Learned estimates of DFT results for known or invented materials.

We ran ML-r²SCAN+U+rVV10 on K2CuBr4 (space group P4/mmm, #123) and found that its estimated band gap is 1.14 eV.

When Pd5InSb (space group P31m, #157) is calculated with ML-r²SCAN, the estimated band gap is 0.00 eV.

We ran ML-r²SCAN+rVV10 on Ru3Te6As (space group P-4m2) and found that its estimated band gap is 0.00 eV.

We ran ML-vdW-DF3-opt2 on TiNb2Sb6 (space group C2/m, #12) and found that its estimated band gap is 0.00 eV.

When Co16GeSb3Te12 (space group I4mm, #107) is calculated with ML-r²SCAN, the estimated band gap is 0.00 eV.

We ran ML-r²SCAN+rVV10 on Cs3LiCuCl5 (space group Pnma, #62) and found that its estimated band gap is 2.97 eV.

When Li2Zr7S9 (space group P3m1) is calculated with ML-r²SCAN, the estimated band gap is 0.00 eV.

When SrPtCu2 (space group R3m) is calculated with ML-LDA, the estimated band gap is 0.00 eV.